Nb on W's site in WS2 (P63/mmc) was studied in an ML model of the study of a defect (r²SCAN+rVV10, against HSE06's band edges) (remark: further charges may be stable), where its defect formation energy (DFE) with EF at the center of the band gap, under defect-favoring growth conditions equals -0.5 eV.

Within ML-HSE06 + SOC, the interface of AlAsSb (87.5% Sb) with InAsP (62.5% P) on In₀.₇₅Al₀.₂₅As(110) (remark: this method failed a lab check) is found to have a conduction band lineup (InAs₀.₃₇₅P₀.₆₂₅ measured from AlAs₀.₁₂₅Sb₀.₈₇₅) of -0.8 eV.

Within ML-r2SCAN meta-GGA, orthorhombic Ni₂RhInB (Immm) is found to have a ħω_p of 3.8 eV.

Within ML-r2SCAN meta-GGA, amorphous Si60Al19Ti12La9 oxide (remark: a learned potential made the glass) is found to have a predicted bandgap with tail states of 3.3 eV.

orthorhombic Na₂W₂O₇ (Pnma) was studied in ML-r²SCAN, quasi-harmonic to first order, where its r2SCAN-calculated average linear thermal expansivity at T = 300 K equals 15 10⁻⁶/K.

tetragonal V₂WO₆ (P4₂/mnm) was studied in ML-r²SCAN+U, where its hole effective mass equals 5 mₑ.

A Mg dopant on a Ca site in rhombohedral CaHfO₃ (R3̄) was studied in ML-DD-RSH-CAM (remark: further charges may be stable), where its donor level (1+/0) above Ev equals 1.9 eV.

A neutral Si vacancy in trigonal GeSi₃₅C₃₆ (P3m1) (Si-rich regime) was studied in ML-r2SCAN meta-GGA, where its defect formation enthalpy ΔHf equals 5.7 eV.